Neural-network predictions for materials that may not exist (not first-principles results).

Au2Pb deposited on 4H-SiC(000-1) by ML-r²SCAN → γ_int 1.3 J m⁻²
HfRh3 deposited on AlGaSb2(110) by ML-r²SCAN → γ_int 0.2 J m⁻²
yttrium antimonide deposited on germanium(111) by ML-r²SCAN → γ_int 0.4 J m⁻²
Zr5Te4 on AlGaN2(000-1) by ML-r²SCAN → γ_int 0.7 J m⁻²
calcium monosilicide deposited on AlGaN2(10-10) by ML-r²SCAN → γ_int 0.9 J m⁻²
Ti2AlC deposited on β-Ga2O3(100) by ML-r²SCAN → γ_int -3.4 J m⁻²
Ta2Si on AlGaAs2(110) by ML-r²SCAN → γ_int 1.5 J m⁻²
HfSi on Ga2AsSb(110) by ML-r²SCAN → γ_int 1.0 J m⁻²
ZrNi deposited on O-terminated diamond(110) by ML-r²SCAN → γ_int -3.7 J m⁻²
VPd2 deposited on cadmium selenide (10-10) by ML-r²SCAN → γ_int 0.7 J m⁻²
TiCu deposited on indium phosphide (001) by ML-r²SCAN → γ_int -0.8 J m⁻²
NiP on AlSb(110) by ML-r²SCAN → γ_int 0.8 J m⁻²
strontium monogermanide deposited on cadmium selenide (0001) by ML-r²SCAN → γ_int -1.6 J m⁻²
TaSi2 on Ge(110) by ML-r²SCAN → γ_int 1.5 J m⁻²
PdSn deposited on InGaP2(110) by ML-r²SCAN → γ_int 0.8 J m⁻²
ruthenium aluminide deposited on aluminum antimonide (110) by ML-r²SCAN → γ_int 0.7 J m⁻²
ScB12 on Si(001), with segregated P by ML-r²SCAN → γ_int 1.2 J m⁻²
lutetium diboride deposited on boron arsenide (110) by ML-r²SCAN → γ_int 1.5 J m⁻²
yttrium deposited on gallium arsenide (001) by ML-r²SCAN → γ_int -3.8 J m⁻²
YZn3 deposited on aluminum nitride (10-10) by ML-r²SCAN → γ_int 1.5 J m⁻²
IrGa deposited on β-Ga2O3(100) by ML-r²SCAN → γ_int 1.0 J m⁻²
OsB2 on ZnO(0001) by ML-r²SCAN → γ_int 0.7 J m⁻²
titanium digermanide deposited on AlGaN2(000-1) by ML-r²SCAN → γ_int 1.1 J m⁻²
vanadium disilicide deposited on AlGaSb2(001) by ML-r²SCAN → γ_int 1.7 J m⁻²
Sr5Si3 deposited on gallium nitride (10-10) by ML-r²SCAN → γ_int 0.7 J m⁻²
hafnium monosilicide deposited on Ga2AsSb(001) by ML-r²SCAN → γ_int 1.0 J m⁻²
AuSn deposited on indium arsenide (001) by ML-r²SCAN → γ_int 0.6 J m⁻²
Pt3Te4 deposited on aluminum nitride (10-10) by ML-r²SCAN → γ_int 2.1 J m⁻²
ScRh deposited on AlGaN2(000-1) by ML-r²SCAN → γ_int 1.2 J m⁻²
trichromium silicide deposited on gallium nitride (0001) by ML-r²SCAN → γ_int 2.4 J m⁻²
Ti2AlN deposited on germanium(001) by ML-r²SCAN → γ_int -0.3 J m⁻²
purple plague deposited on β-Ga2O3(001) by ML-r²SCAN → γ_int -1.7 J m⁻²